CaZn2Sb2 [I4/mmm, #139]
functional: ML-r²SCAN
bulk elastic modulus: 47 GPa

TiS3(001) [P2_1/m] on LaSn3(110) [Pm-3m], fit 3
functional: ML-r2SCAN+rVV10
remark: this method failed a lab check
W_sep: 1.1 J/m^2